{"formula": "ScNiBi(110)/tetragonal BaTiO3(110)", "xc": "ML-r2SCAN+rVV10 with HSE06 band edges", "valence band discontinuity ΔE_v (positive if higher in ScNiBi) [eV]": 3.52}
{"formula": "Nb3CuO8", "sg": "P2_1/c", "case": "N at the O position (N_O), Δμ at the growth limit of lowest defect ΔH_f", "xc": "ML-r2SCAN with HSE06 band edges", "remark": "further charges may be stable", "midgap formation energy [eV]": 2.89}
{"formula": "CdAlMgSbBr2Cl2", "sg": "Cm", "xc": "ML-HSE06 with spin-orbit coupling", "estimated bandgap [eV]": 1.87}
{"formula": "glassy Al0.82Ge0.14Na0.04O1.53", "xc": "ML-r2SCAN", "remark": "a learned potential made the glass", "ε_s": 8.7}
{"formula": "Cd21CoF57", "sg": "Pmn21", "xc": "ML-r2SCAN+U", "hole eff. mass [m_e]": 7.9}
{"formula": "MoZn2ZrO7", "sg": "C2/m", "xc": "ML-r2SCANh", "total (electronic + ionic) dielectric constant": 26.4}
{"formula": "amorphous SiO2/HfO2 stack with an oxide layer whose cations are 50% polonium and 50% vanadium", "xc": "ML-r2SCAN", "remark": "a learned potential made the glass; this method failed a lab check; the HfO2 is largely crystalline", "threshold voltage shift [V]": -0.791}
{"formula": "Mg2Cd2As2O", "sg": "C2/m", "xc": "ML-r2SCAN and PBEsol+U", "total (electronic + ionic) dielectric constant": 33.9}